Wherever a method is named below, the value is a machine-learned estimate of what it would give, not a calculation or measurement. Some random noise has been added.

Q: What is the estimated HSE06 pair binding energy for an empty B lattice site in bulk hexagonal BN after capturing the Cr interstitial (remark: all defects neutral)? A: 8.4 eV.
According to estimated r2SCAN, the interface segregation energy for an interstitial Cu atom placed at the FeB4-on-Si(110) interface (remark: an idealized interface) equals about -1.2 eV.
The defect-pair binding energy (all species neutral, positive for attraction) that estimated HSE06 assigns to SiGe, ordered as zinc blende (the real alloy is random) containing an extra N atom between lattice sites and substitutional Ca on the Si site as nearest neighbours is 1.6 eV.
For the segregation energy (dopant energy at the best interface site minus that inside the semiconductor) for an interface between BaGe (relaxed from COD 2311050) and Si(111) containing substitutional B (remark: an idealized interface), the estimated r2SCAN value is about -0.7 eV.
